Compound  Symmetry  Case  Functional  Remark  Result
ScMgGa2  Cmcm  -  ML-r²SCAN  -  resistivity at 300 K 21.6 μΩ cm
hexagonal Zr(10-10)/rhombohedral InF3(0001) interface  -  -  ML-r²SCAN+rVV10 with HSE06 band edges  this method failed a lab check  electron barrier 0.10 eV
Ag2InPSe4  I-4  -  ML-HSE06 with spin-orbit coupling where it matters, over all directions  -  mean electron effective mass 0.230 electron masses
CdBe2Se3  Cc  Se vacancy  ML-r²SCAN+rVV10 with HSE06 band edges  further charges may be stable  transition level above valence band (0/-1) 2.73 eV